ML-r2SCAN+rVV10 gives non-crystalline W0.45Zn0.31Ge0.24O2.14 (remark: a learned potential made the glass) an average bond length of 1.863 Å. ML-DFT (r2SCAN) predicts that a-W0.63Si0.37 (remark: a learned potential made the glass) has an average bond length of 2.777 Å. ML-DFT (r2SCAN) predicts that a-Fe0.74B0.18Ni0.08 (remark: a learned potential made the glass) has an average bond length of 2.479 Å. ML-r2SCAN+rVV10 predicts that non-crystalline GeSiOx (Ge:Si = 84:16) (remark: a learned potential made the glass) has an average bond length of 1.728 Å. ML-DFT (r2SCAN) gives a-Cr0.39Co0.33Al0.28 (remark: a learned potential made the glass) an average bond length of 2.648 Å. ML-r2SCAN+rVV10 predicts that amorphous Y63Nb37 oxide (remark: a learned potential made the glass) has an average bond length of 2.201 Å. ML-r2SCAN+rVV10 gives non-crystalline Se0.87Ni0.11Si0.02 (remark: a learned potential made the glass) an average bond length of 2.361 Å. ML-r2SCAN+rVV10 predicts that non-crystalline Ta0.41Ga0.34Bi0.25O1.91 (remark: a learned potential made the glass) has an average bond length of 2.038 Å.